To the reader: each result here is what a machine-learned model estimates the named functional would give, not a calculation or measurement. Some random noise has been added.

Our estimated r2SCAN+rVV10 estimate of the relaxed adhesion energy (work per area to split the interface, minimized over which surface keeps the impurity) for the Ta(110)/AlF3(10-10) boundary decorated with oxygen at a coverage of 0.88 ML (remark: this method failed a lab check: a work of adhesion's change between two substrates) is 0.6 J/m².
For a system consisting of β-silicon nitride-type Si3N4(0001) covered first with 8.0 sulfur atoms per square nanometre and then with Pd(001) (remark: this method failed its lab check), the estimated r2SCAN+rVV10 relaxed work of separation (impurity left on the energetically preferred surface) is 0.6 J/m².
[estimated r²SCAN] The interfacial work of separation for TiAl(101) on Ti2N(101) with chromium at an areal density of 8.8 nm^-2 where the two meet (remark: not checked against measurements) is 4.17 J/m².
We consider a vanadium interstitial paired with interstitial scandium in cubic scandium(III) oxide (Ia-3), for which the estimated HSE06 E_bind (neutral defects, positive means attraction) is -0.87 eV.
For an overlayer of CuPd(110) on YF3(001) with boron at an areal density of 5.7 nm^-2 at the buried interface (remark: this method failed a lab check: a work of adhesion's change between two substrates), the work of separation (relaxed separated slabs minus the joined interface, per unit area, with the impurity on its preferred side) expected from estimated r2SCAN+rVV10 is 0.48 J/m².
Question: For an overlayer of Pd(111) on ZnWO4(010) with chlorine at 1/3 monolayer coverage at the buried interface (remark: not checked against measurements), what is the relaxed separation energy per unit area in estimated r²SCAN? Answer: 0.1 J/m².
In the estimated r²SCAN description of gallium substituting for Si at the interface that Si(001) forms with Ti3Sb (remark: an idealized interface), the interfacial dopant segregation energy is -1.2 eV.
Modelling the first-neighbour pair formed by an extra copper atom on the monolayer and an added copper atom on top of the layer in 1L-MoTe2 with estimated HSE06, one finds that the binding energy (energy released when two neutral defects form a neutral pair) is about 1.2 eV.
